Estimates, from a fitted model

Each compound, then its ML-estimated volume per atom [Å³/atom]
ErCr2O4 = 11.16
B₄PrV = 10.78
Cs3NdV2O8 [P21] = 19.44
AsLi₇N₂O₃ = 9.69
TiLa₃BCl₃ = 24.2
NiH₄SO₆ = 8.99
Ta₂Cr₂Lu₂Ba₃O₁₇ = 14.45
Cu2TeS3 = 19.85
SnCd₅Yb [P4/mmm, No. 123] = 23.4
Cd₃BH₃O₆ = 10.62
PrZnRbSe₃ = 29.7
ZrNd₂Se₅ = 23.7
K₂MgSe₂O₆ = 15.03
Zn₅InCe₂ = 21.1
Y₄Sr₃O = 35.0
ZnSe₂BiBr = 26.6